Approximate values from a learned model for known or invented materials (not simulated directly)

crystal & theory & remark & n-type SBH [eV] \\
\hline
ZrCl$_2$ (0001) covered by Ag$_2$F (10$\bar{1}$0) & ML-r2SCAN+rVV10 with HSE06 band edges & this method failed a lab check & 1.01 \\
P-6m2 NbN(10-10) on F-43m GaAs(110) & ML-r2SCAN+rVV10 with HSE06 band edges & this method failed a lab check & 0.66 \\
Sb$_2$TeSe$_2$ (0001) covered by Pd$_3$B (001) & ML-r2SCAN+rVV10 with HSE06 band edges & this method failed a lab check & -0.08 \\
Li$_3$TaO$_4$ (001) covered by Cs (110) & ML-r2SCAN+rVV10 with HSE06 band edges & this method failed a lab check & 0.66 \\
Pm-3m Cu3Au(100) on P41212 SiO2(001) & ML-r2SCAN+rVV10 with HSE06 band edges & this method failed a lab check & 3.49 \\
P-3m1 NiTe2(0001) on Cmcm InVO4(010) & ML-r2SCAN+rVV10 with HSE06 band edges & this method failed a lab check & 0.78 \\
IrSi(101) (Pnma) contact on K2PtCl6(110) (Fm-3m) & ML-r2SCAN+rVV10 with HSE06 band edges & this method failed a lab check & 0.45 \\
GaAs (110) covered by LuMg (110) & ML-r2SCAN+rVV10 with HSE06 band edges & this method failed a lab check & 0.51 \\
BaS (100) covered by PdTe (10$\bar{1}$0) & ML-r2SCAN+rVV10 with HSE06 band edges & this method failed a lab check & 1.92 \\
cubic ZrO$_2$ (111) covered by YGe (001) & ML-r2SCAN+rVV10 with HSE06 band edges & this method failed a lab check & 0.75 \\
Fd-3m ZrW2(111) on P-3m1 MgBr2(0001) & ML-r2SCAN+rVV10 with HSE06 band edges & this method failed a lab check & 0.76 \\
MgTe$_2$ (100) covered by TiAl$_3$ (001) & ML-r2SCAN+rVV10 with HSE06 band edges & this method failed a lab check & 1.08 \\
Sr$_2$Ta$_2$O$_7$ (010) covered by Ni (100) & ML-r2SCAN+rVV10 with HSE06 band edges & this method failed a lab check & 0.10 \\
Cmcm Hf3AlN(010) on I4/mmm Ba2ZrO4(001) & ML-r2SCAN+rVV10 with HSE06 band edges & this method failed a lab check & 0.17 \\
Zn$_3$As$_2$ (100) [P4$_2$/nmc] covered by ScAs (100), fit 2 & ML-r2SCAN+rVV10 with HSE06 band edges & this method failed a lab check & 0.56 \\
HfS$_3$ (001) covered by Au (111) & ML-r2SCAN+rVV10 with HSE06 band edges & this method failed a lab check & 0.21 \\
GaSb (110) covered by tetragonal MoO$_2$ (101) & ML-r2SCAN+rVV10 with HSE06 band edges & this method failed a lab check & 0.55 \\
TbNiSb (110) covered by HoMg (100) & ML-r2SCAN+rVV10 with HSE06 band edges & this method failed a lab check; 4f levels left out & 0.22 \\
AgCu$_2$PS$_4$ (010) covered by HoS (100) & ML-r2SCAN+rVV10 with HSE06 band edges & this method failed a lab check; 4f levels left out & 1.05 \\
ScAlN$_2$ (110) [wurtzite (10-10)] covered by TiC (100), fit 4 & ML-r2SCAN+rVV10 with HSE06 band edges & this method failed a lab check & 2.32 \\
InN (11$\bar{2}$0) covered by Pb (100), fit 2 & ML-r2SCAN+rVV10 with HSE06 band edges & this method failed a lab check & -0.71 \\
Zn$_3$P$_2$ (001) covered by TiTe$_2$ (0001) & ML-r2SCAN+rVV10 with HSE06 band edges & this method failed a lab check & 1.16 \\
PbSe (100) covered by Au (111) & ML-r2SCAN+rVV10 with HSE06 band edges & this method failed a lab check & -0.01 \\
BaF$_2$ (111) covered by HoTe (100) & ML-r2SCAN+rVV10 with HSE06 band edges & this method failed a lab check; 4f levels left out & 1.42 \\